Compound; Space group; Functional; Remark; Highest zone-center phonon [cm⁻¹]
Ag3BiO3; R3c; ML-HSEsol; without LO-TO splitting; 589
Al1 Cr1 Cu2 O4; P-3m1; ML-r2SCAN+U; without LO-TO splitting; 796
As2 O26 W7; P321; ML-r2SCAN+U; without LO-TO splitting; 1127
O6 Sr2 Ta1 V1; P-1; ML-r2SCAN+U; without LO-TO splitting; 840
Li8 N2 Te1; I41md; ML-DFT (r2SCAN); without LO-TO splitting; 664
Ac3 Al4 La1 O12; P4mm; ML-r2SCAN+U; without LO-TO splitting; 758
C4 Ti1 Y4; I4/m; ML-DFT (r2SCAN); without LO-TO splitting; 639
Ca2 O9 P2 Te1; P-1; ML-DFT (r2SCAN); without LO-TO splitting; 1179
Cl7 F1 Mn3; Pnma; ML-r2SCAN+U; without LO-TO splitting; 385
Ga4 La3 Sc4; Immm; ML-DFT (r2SCAN); without LO-TO splitting; 225
Bi2Mn4O17; P-1; ML-r2SCAN+U; without LO-TO splitting; 1063
Br6 Fr2 Sn1; Fm-3m; ML-r2SCAN+rVV10; without LO-TO splitting; 204